Values estimated by a neural network for materials that may not exist:

- SmTiO2N [#4]: ML-r2SCAN shifted to the HSE06 gap long-wavelength birefringence 0.204
- K2NaAl2H5C4O14 [#14]: ML-r2SCAN+rVV10 shifted to the HSE06 gap long-wavelength birefringence 0.101
- NaBaAmBr6 [#4]: ML-r2SCAN+rVV10 shifted to the HSE06 gap long-wavelength birefringence 0.029
- Hg3TcO2F6 [C2/m]: ML-r2SCAN+U+rVV10 shifted to the HSE06 gap long-wavelength birefringence 0.33
- BiGaTe3 [I41/amd]: ML-r2SCAN+rVV10 shifted to the HSE06 gap long-wavelength birefringence 0.32
- Sb2TeS8 [#12]: ML-r2SCAN+rVV10 shifted to the HSE06 gap long-wavelength birefringence 1.00
- AgNpO4 [#2]: ML-r2SCAN shifted to the HSE06 gap long-wavelength birefringence 0.47
- Ge3H3O3Ba2Br [#2]: ML-r2SCAN+rVV10 shifted to the HSE06 gap long-wavelength birefringence 0.084
- Ba3Ir(CN)3 [#176]: ML-r2SCAN shifted to the HSE06 gap long-wavelength birefringence 0.29
- CsMnPO4 [#4]: ML-r2SCAN+U shifted to the HSE06 gap long-wavelength birefringence 0.0075
- CsRbNaAs [P1]: ML-r2SCAN+rVV10 shifted to the HSE06 gap long-wavelength birefringence 0.125
- LuYO3 [I4/mcm]: ML-r2SCAN shifted to the HSE06 gap long-wavelength birefringence 0.029